Machine-learning estimates (not simulated directly):

With ML-r2SCAN+rVV10 and r2SCAN, we obtain for K2CdGeTe2Se2 (C2) a maximum thickness-mode electromechanical coupling coefficient k_t² of 2.6 %. With ML-r2SCAN, we obtain for Zn3Be2SiP2Se4 (Cm) a maximum thickness-mode electromechanical coupling coefficient k_t² of 0.2 %. With ML-r2SCAN, we obtain for Ba5HfTa3V3O23 (Imm2) a maximum thickness-mode electromechanical coupling coefficient k_t² of 2.5 %. With ML-r2SCAN+rVV10 and r2SCAN, we obtain for the potassium zinc bismuth antimonide K2ZnBiSb (Cmc21) a maximum thickness-mode electromechanical coupling coefficient k_t² of 1.2 %. Calculations on the manganese chromium tantalum oxide MnCrTaO6 (P42nm) with ML-r2SCAN+U and HSE06 yield a maximum thickness-mode electromechanical coupling coefficient k_t² of 0.1 %. With ML-r2SCAN+U and HSE06, we obtain for Be3Mn4Ge3O12Mo (P-43n) a maximum thickness-mode electromechanical coupling coefficient k_t² of 0.2 %. Calculations on ordered Hg0.5Zn0.5O (Pmc21) with ML-r2SCAN yield a maximum thickness-mode electromechanical coupling coefficient k_t² of 3.5 %. Calculations on KYbSeSO8 (Cmm2) with ML-r2SCAN+U and HSE06 yield a maximum thickness-mode electromechanical coupling coefficient k_t² of 1.4 %. With ML-r2SCAN+rVV10 and r2SCAN, we obtain for the strontium zinc antimonide Sr2ZnSb2 (Cmc21) a maximum thickness-mode electromechanical coupling coefficient k_t² of 16.0 %. With ML-r2SCAN, we obtain for ZnCu2SnPS5O (P21) a maximum thickness-mode electromechanical coupling coefficient k_t² of 1.9 %. Calculations on the gallium molybdenum oxide Ga2MoO6 (P321) with ML-r2SCAN yield a maximum thickness-mode electromechanical coupling coefficient k_t² of 0.3 %. Calculations on Au2CdTiS4 (I-42m) with ML-r2SCAN yield a maximum thickness-mode electromechanical coupling coefficient k_t² of 0.9 %.